Output of a DFT surrogate for materials that may not exist (not simulated directly)

ML-r2SCAN+U run on K2MoO4 (Pnma) finished: tensile modulus = 32 GPa
ML-r2SCAN+rVV10 run on Hg3TeS2 (Cc) finished: tensile modulus = 36 GPa
ML-r²SCAN run on LiCu3Si8P12 (P1) finished: tensile modulus = 141 GPa
ML-PBEsol run on Hf2AlMn3 (P63/mmc) finished: tensile modulus = 264 GPa